| crystal | symmetry | method | result |
|---|---|---|---|
| Rb3TaPoTe2Se | P-1 | ML-r2SCAN+rVV10 | formation energy with SOC -0.97 eV per atom |
| Zr16ZnGa3Cu3Au | P4/mcc | ML-r2SCAN | electronic density of states at the Fermi level N(E_F) 0.98 per eV per atom |